Estimates, from a fitted model

Columns: ML-estimated fundamental gap [eV]; ML-estimated volume per atom [Å³]; ML-estimated incompressibility [GPa]; ML-estimated Young's modulus [GPa]; ML-estimated thermal conductivity κ [W/(m K)]
RbEu2FeBH10: 2.11 12.08 29.3 46.5 1.83
Ca9Te3Se4S2: 3.48 27.3 49.9 77 3.46
Sm3Ga0.95Sc0.05O6: 5.08 14.29 146 158 2.80
CdIn2Se2S2: 1.93 25.6 52 50.1 2.37
CsBC4O8: 4.37 13.72 21.3 30.0 1.87
SrGd2PdO5: 2.57 13.67 143 168 2.03
SbSnCoO6: 2.08 10.90 191 239 11.7
Cs2NaFe0.8Co0.2F6: 3.44 16.81 39.5 48.0 1.32